ML-r2SCAN+U and HSE06 gives Ba1 Mn1 O8 S2 (#12) a static dielectric constant of 9.2.

ML-r2SCAN+rVV10 gives V3Cu7 (P-1) an estimated band gap of 0.00 eV.

ML-r²SCAN gives a-SiO₂/(La,Nd)Ox/a-HfO₂ (La:Nd = 75:25 in the interlayer) (remark: a learned potential made the glass; this method failed a lab check; the HfO2 is largely crystalline) a threshold shift of -0.631 V.

ML-r2SCAN, with HSE06's ε∞ gives Al1 H1 Li2 O2 (#164) a static dielectric constant of 10.5.

ML-r²SCAN predicts that TaSiSb3N6 (P31m) (temperature: 300) has a mean lattice thermal conductivity with one isotope of each element at 300 K by the Boltzmann equation in r2SCAN of 14.7 W/(m K).

an ML model of the study of a defect (r2SCAN, against HSE06's band edges) predicts that Coᵢ in tin(IV) oxide (#15) (remark: further charges may be stable) has a defect's formation energy in mid-gap, under the growth that favours it of -0.77 eV.

ML-r²SCAN gives Cd1 Sb3 Zr5 (#193) a plasma frequency of 2.45 eV.

ML-r²SCAN predicts that lead metaborate (#42) has a formation energy of -2.26 eV per atom.

ML-r2SCAN+rVV10 with HSE06 band edges predicts that CuGaO₂ (011̄2) with a TaNi₂ (110) overlayer (remark: this method failed a lab check) has an electron barrier of 0.95 eV.

ML-r²SCAN predicts that C₁₄H₁₃N₃O₄S₂ (#2) has a mean lattice thermal conductivity with one isotope of each element at 300 K by the Boltzmann equation in r2SCAN of 1.38 W/(m K).

ML-r²SCAN gives neutral V_{Ta} in Cd5 O15 Ta4 (#164) (Ta-rich) a formation energy of 14.91 eV.

ML-PBEsol predicts that Ni5 Ru1 V2 (#55) has a shear modulus of 114 GPa.

ML-r²SCAN predicts that Sr2La14Sn24Ir7Pt (P-4m2) has a shear modulus of 31.1 GPa.

ML-r2SCAN with HSE06 band edges predicts that V_{Zn} in F1 Sb1 Sr1 Zn1 (#129) (remark: further charges may be stable) has a transition level above valence band (0/-1) of 0.05 eV.

ML-r2SCAN with HSE06 band edges gives N_{O} in Ca1 O6 Te1 Ti1 (#14) (remark: further charges may be stable) a transition level above valence band (0/-1) of 2.45 eV.

ML-r2SCAN+rVV10 gives Ga1 K1 S4 W2 (#82) an estimated band gap of 1.19 eV.